# Learned estimates of DFT results for possibly hypothetical materials (not simulated directly)

We ran an ML model of a dielectric-dependent hybrid+SOC on KTa0.5Sb0.5O3/NaTa0.25Sb0.75O3 on KTa0.25Nb0.75O3(001) (remark: this method failed a lab check) and found that its E$_{v}$(KTa$_{0.5}$Sb$_{0.5}$O$_{3}$) - E$_{v}$(NaTa$_{0.25}$Sb$_{0.75}$O$_{3}$) is 0.00 eV.
We ran an ML model of a dielectric-dependent hybrid+SOC on β-Al0.75In0.25GaO3/β-Al1.25In0.25Ga0.5O3 on β-Ga2O3(010) (remark: this method failed a lab check) and found that its E$_{v}$(β-Al$_{0.75}$In$_{0.25}$GaO$_{3}$) - E$_{v}$(β-Al$_{1.25}$In$_{0.25}$Ga$_{0.5}$O$_{3}$) is 0.15 eV.
When Ba$_{0.5}$Pb$_{0.5}$TiO$_{3}$/KTa$_{0.5}$Sb$_{0.5}$O$_{3}$, strained to SrTiO$_{3}$ (001) is calculated with an ML model of a dielectric-dependent hybrid+SOC (remark: this method failed a lab check), the E$_{v}$(Ba$_{0.5}$Pb$_{0.5}$TiO$_{3}$) - E$_{v}$(KTa$_{0.5}$Sb$_{0.5}$O$_{3}$) is 1.62 eV.
We ran an ML model of a dielectric-dependent hybrid+SOC on β-Al$_{0.75}$In$_{0.5}$Ga$_{0.75}$O$_{3}$/β-(Al$_{0.75}$In$_{0.25}$)$_{2}$O$_{3}$, strained to β-Al$_{0.5}$Ga$_{1.5}$O$_{3}$ (010) (remark: this method failed a lab check) and found that its E$_{v}$(β-Al$_{0.75}$In$_{0.5}$Ga$_{0.75}$O$_{3}$) - E$_{v}$(β-Al$_{1.5}$In$_{0.5}$O$_{3}$) is 0.30 eV.
When SrHfO3/Ba0.5Ca0.5HfO3 on LaGaO3(001) is calculated with an ML model of a dielectric-dependent hybrid+SOC (remark: this method failed a lab check), the E$_{v}$(SrHfO$_{3}$) - E$_{v}$(Ba$_{0.5}$Ca$_{0.5}$HfO$_{3}$) is -0.01 eV.
When β-(Al$_{0.375}$Ga$_{0.625}$)$_{2}$O$_{3}$/β-(Al$_{0.625}$Ga$_{0.375}$)$_{2}$O$_{3}$, strained to β-Ga$_{2}$O$_{3}$ (001) is calculated with an ML model of a dielectric-dependent hybrid+SOC (remark: this method failed a lab check), the E$_{v}$(β-Al$_{0.75}$Ga$_{1.25}$O$_{3}$) - E$_{v}$(β-Al$_{1.25}$Ga$_{0.75}$O$_{3}$) is 0.14 eV.
When the Sr₀.₅Pb₀.₅Hf₀.₅Ti₀.₅O₃–BiGa₀.₅Al₀.₅O₃ heterointerface, coherently strained to (001)-oriented SrTiO₃ is calculated with an ML model of a dielectric-dependent hybrid+SOC (remark: this method failed a lab check), the E$_{v}$(Sr$_{0.5}$Pb$_{0.5}$Hf$_{0.5}$Ti$_{0.5}$O$_{3}$) - E$_{v}$(BiAl$_{0.5}$Ga$_{0.5}$O$_{3}$) is 0.30 eV.
We ran an ML model of a dielectric-dependent hybrid+SOC on β-Al$_{0.75}$In$_{0.5}$Ga$_{0.75}$O$_{3}$/β-AlGaO$_{3}$, strained to β-AlIn$_{0.25}$Ga$_{0.75}$O$_{3}$ (001) (remark: this method failed a lab check) and found that its E$_{v}$(β-Al$_{0.75}$In$_{0.5}$Ga$_{0.75}$O$_{3}$) - E$_{v}$(β-AlGaO$_{3}$) is 0.26 eV.
When BaHf0.25Ti0.75O3/KNbO3 on SrTiO3(001) is calculated with an ML model of a dielectric-dependent hybrid+SOC (remark: this method failed a lab check), the E$_{v}$(BaHf$_{0.25}$Ti$_{0.75}$O$_{3}$) - E$_{v}$(KNbO$_{3}$) is 0.08 eV.
When β-AlIn0.5Ga0.5O3/β-Al1.5In0.25Ga0.25O3 on β-ScGaO3(010) is calculated with an ML model of a dielectric-dependent hybrid+SOC (remark: this method failed a lab check), the E$_{v}$(β-AlIn$_{0.5}$Ga$_{0.5}$O$_{3}$) - E$_{v}$(β-Al$_{1.5}$In$_{0.25}$Ga$_{0.25}$O$_{3}$) is 0.17 eV.
When β-Al$_{0.75}$In$_{0.5}$Ga$_{0.75}$O$_{3}$/β-(Al$_{0.125}$Ga$_{0.875}$)$_{2}$O$_{3}$, strained to β-Al$_{0.5}$In$_{0.25}$Ga$_{1.25}$O$_{3}$ (010) is calculated with an ML model of a dielectric-dependent hybrid+SOC (remark: this method failed a lab check), the E$_{v}$(β-Al$_{0.75}$In$_{0.5}$Ga$_{0.75}$O$_{3}$) - E$_{v}$(β-Al$_{0.25}$Ga$_{1.75}$O$_{3}$) is 0.00 eV.
We ran an ML model of a dielectric-dependent hybrid+SOC on Sr0.5Pb0.5TiO3/NaSbO3 on Ca0.5Pb0.5Zr0.5Ge0.5O3(001) (remark: this method failed a lab check) and found that its E$_{v}$(Sr$_{0.5}$Pb$_{0.5}$TiO$_{3}$) - E$_{v}$(NaSbO$_{3}$) is 1.82 eV.